Values estimated by a neural network for real and hypothetical materials (not simulated directly):

formula, symmetry, case, theory, remark, transition level above valence band (0/-1) [eV]
BaSn7P10 (barium tin phosphide), P1, Al dopant on a Sn site (Al(Sn)), ML-HSE06, further charges may be stable, 0.08
GaAl3N4, Pm, Fe on Ga's site, ML-HSE06, further charges may be stable, 3.31
Cd3BeTe4 (cadmium beryllium telluride), P-43m, Li dopant on a Be site (Li(Be)), ML-HSE06, further charges may be stable, 0.09
Cd1 Cu2 Ge1 S2 Se2, C2, N dopant on a Se site (N(Se)), ML-DD-RSH-CAM, further charges may be stable, 0.89
calcium metasilicate, P21/c, Zn dopant on an O site (Zn(O)), ML-HSE06, further charges may be stable, 5.33
ordered CuIn0.5Al0.5Te2, I-4, Fe dopant on an In site (Fe(In)), ML-r2SCAN+rVV10 with HSE06 band edges, further charges may be stable, 0.50
ordered Sc0.125Ga0.875N, Cm, C dopant on a N site (C(N)), ML-HSE06, further charges may be stable, 1.03
B2 C2 Mg1, Cmce, Li dopant on a Mg site (Li(Mg)), ML-DD-RSH-CAM, further charges may be stable, 0.04